Estimates, from a fitted model

Columns: ML-estimated elastic constant C44 [GPa]; ML-estimated atomic volume [Å³]; ML-estimated thermal conductivity k [W/(m K)]
Fe2ZnCs2I8, 5.5 40.5 0.54
Co0.9025Zn0.0475O, 76 9.64 7.7
Zr0.5Si0.5N0.94, 109 11.61 22
SrNF, 26.5 16.05 2.5
V6Ir23, 235 13.93 43
Li0.85Ag0.15IO3, 17.0 14.17 0.9
TaGa2, 63 17.03 14
LiCaF3, 45.2 11.06 3.8
Fe4Sr4Br6O7, 12.9 20.0 2.9
Nb0.77Mo0.23, 30.1 17.32 58
Mn3.4Sn0.6, 76 14.31 5.9
MoCe3, 20.9 28.1 7.5
Sr6Co3.5Pd1.5O15, 53 13.01 1.8
Fe0.44Pd0.56, 93 13.88 48
Ge3Ga, 40.4 20.5 22
Pt0.71Fe0.29, 110 14.35 21
TaInS4, 16.9 21.7 2.0
La1.92Sr0.08CuO4, 65 13.81 3.3
Fe3.72Sn0.28, 99 12.43 26
Mn1.79Ni2.21, 105 12.43 51
Fe6O26P5Y3, 56 11.76 4.3
cubic Cr0.97Fe0.03 (Im-3m, cubic), 106 12.01 27
Fe0.68Mn0.32, 127 12.08 18
Cu3Al2Ge3O12, 78 10.23 5.0